Calculated results with some random noise added

Calculations on Nb replacing a Hf atom beside In substituting for Hf in monoclinic HfO2 (P21/c) with approximate HSE06 yield a binding energy (positive if they attract) (In_Hf(-1) + Nb_Hf(+1) → In_Hf–Nb_Hf(0)) of 0.34 eV.
With approximate HSE06, we obtain for C on O's site next to Ca on Al's site in alpha-Al2O3 (R-3c) (remark: C_O–Ca_Al(-3) has rearranged away from the named sites) a ε(-2/-3) referenced to the valence band edge of 5.09 eV.
With approximate HSE06, we obtain for the Mg_Ga-Sn_Ga pair in zinc-blende GaAs (F-43m) a binding energy (positive if they attract) (Fermi level at the valence band's top) of 0.16 eV.
Calculations on the S_N-V_N complex in cubic BN with approximate HSE06 (remark: S_N–v_N can rearrange into a lower defect; v_N can rearrange into a lower defect) yield a binding energy when E_F lies at the valence band's top of -0.9 eV.
With approximate HSE06, we obtain for the Al-on-Zr substitution paired with La on the Zr sublattice at nearest-neighbour distance in monoclinic ZrO2 (P21/c) (remark: the host may rearrange around Al_Zr–La_Zr(0); the host may rearrange around Al_Zr(+1); the host may rearrange around La_Zr(+2)) an equilibrium binding energy at the host's own trapped hole's level of 1.34 eV.
Calculations on the interstitial N atom in charge state -1 in rutile GeO2 with approximate HSE06 yield an activation energy for migration (in all three dimensions) of 2.18 eV.
Calculations on the C vacancy with a single Sn atom replacing C as its nearest neighbour in diamond (C) with approximate HSE06 yield a binding energy (positive if they attract) (Sn_C(0) + v_C(+2) → Sn_C–v_C(+2)) of 9.06 eV.
Calculations on C at a site normally held by N and substitutional P on the N site on neighbouring sites in wurtzite GaN (P63mc) with approximate HSE06 yield a transition level above valence band (+3/+1) of 0.19 eV.
With approximate HSE06, we obtain for K migration by the interstitial mechanism in WSe2 (P63/mmc) (bulk 2H, charge +1) (remark: r2SCAN's barrier changed by -0.31 eV from the smaller supercell to the larger, so it may not be converged in the cell's size) a migration enthalpy (within the (0 0 1) plane) of 1.36 eV.
Calculations on a complex of arsenic on the boron site and the boron vacancy in cubic BAs with approximate HSE06 yield a depth of the 0/-1 level below the CBM of 0.86 eV.
Calculations on C on Si's site next to Si on C's site in 4H-SiC with approximate HSE06 yield a binding energy (positive if they attract) (Fermi level at mid-gap) of 2.26 eV.
Calculations on a C atom occupying a Si site paired with a Ge_Si substitution in silicon with approximate HSE06 yield an energy released by the reaction C_Si(0) + Ge_Si(0) → C_Si–Ge_Si(0) of -0.06 eV.